Estimates for ideal, clean interfaces

formula  theory  remark  ideal work of separation [J/m2]
P2₁/m TaSe₃(001)/Fm3̄m BaS(100) interface  ML-r2SCAN+rVV10  this method failed a lab check: work of separation  0.45
I-42m V3S(101) on R-3m B6O(10-11)  ML-r2SCAN+rVV10  this method failed a lab check: work of separation  3.27
P3̄m1 Ti₂O(0001)/Pbca ZnSb(010) interface  ML-r2SCAN+rVV10  this method failed a lab check: work of separation  2.55
Fm3̄m YSe(100)/I4/mcm CuAl₂(110) interface  ML-r2SCAN+rVV10  -  1.61
Pm3̄m KHgF₃(110)/Pnma YScO₃(100) interface  ML-r2SCAN+rVV10  -  1.94
C2/m CuAl(112̄)/F4̄3m CdSe(110) interface  ML-r2SCAN+rVV10  this method failed a lab check: work of separation  1.14
Pnma HfSi(001) on Cmcm InBr(010)  ML-r2SCAN+rVV10  this method failed a lab check: work of separation  1.01
Fm3̄m TbTe(100)/Cmcm YGe₃(010) interface  ML-r2SCAN+rVV10  -  1.47
Fm3̄m Pt(111)/P6₃mc CuI(101̄0) interface  ML-r2SCAN+rVV10  this method failed a lab check: work of separation  1.49
Ccce AuSn₄(001)/Fm3̄m Co₂MnSi(111) interface  ML-r2SCAN+rVV10  -  3.14
P4/nmm BaHCl(101)/Pa3̄ RuSe₂(100) interface  ML-r2SCAN+rVV10  -  1.01
Fm3̄m CaF₂(110)/R3̄m NaInSe₂(011̄2) interface  ML-r2SCAN+rVV10  -  0.25